Estimates, from a fitted model

Columns: ML-estimated low-frequency dielectric constant; ML-estimated enthalpy of formation [eV/atom]; ML-estimated bulk modulus K [GPa]; ML-estimated volume per atom [Å³]; ML-estimated melting point [K]
W₃Ge₈O₈ = 15 -1.2 65 15.39 1233
Ag₂BaO₇P₂ = 11 -2.2 60 14.23 1156
Mg0.5Fe0.5O = 13 -2.3 153 9.91 2070
K₃IF₂ = 5.9 -2.5 23.8 26.3 985
Ni₂ScNbO₆ = 17 -2.5 182 10.68 2101
EuZrSb₂O₈ [P2/c, monoclinic] = 16 -2.6 139 12.88 1788
ordered K₀.₅Li₃.₅SiO₄ = 7.1 -2.7 72 10.23 1384
K2CdSiO4 = 8 -2.3 61 15.53 1466
CdZrSnS5 [C2/c] = 22 -1.0 58 22.2 1328
Ca₄Br₂O₃ = 10 -3.1 59 19.22 1761
BaCo₃Te₄O₁₂ = 12 -1.5 47.1 15.10 1175
Co₂S₃ (cobalt(III) sulfide) = 14 -0.53 104 14.78 1317
Al15Nd3Sn5O37 = 13 -3.1 186 10.55 1967
Gd2MnPbO6 [P21/c] = 29 -2.7 137 13.18 1811
Co0.0594Fe0.9306O = 20 -1.4 158 10.18 1575
Sr₀.₁₁Ca₀.₈₉MnS₃ = 14 -1.4 58 20.8 1268
SrCoGeO₄ = 10 -2.2 97 13.90 1742
SrHfB₂O₆ [R3c, rhombohedral] = 11 -3.3 109 12.07 1880
CoGeH₄Br₃ = 6.1 -0.41 12.1 18.23 394
KPF4 = 6.1 -2.9 11.6 16.73 414
Sb(FeO₂)₃ = 17 -1.6 170 11.06 1721
Ce₂MnCoO₆ = 20 -2.9 162 11.71 1854
Ba₂CoTaO₆ = 20 -2.9 160 13.16 2284
Al0.97Tl0.03N = 10 -1.6 207 10.62 2451
MnCuF6 = 6.5 -2.2 25.3 11.89 761
FBr = 4.6 -0.58 9.6 21.9 250
TmTiNbO6 = 25 -3.4 159 11.76 1994
La2Ti3CuS10 = 32 -1.7 72 20.4 1365
ordered Ba₁.₅Ca₀.₅SnO₃ [P3̄m1, trigonal] = 18 -2.6 59 19.25 1549
Ba₂TbNbCe₀.₀₁₅₃Rh₀.₀₀₂₇O₆.₀₄ = 41 -3.4 146 15.18 2660
LuNb₂O₇Rb = 34 -3.0 79 14.87 1735
NaVCuO₄ = 10 -2.0 70 11.88 1163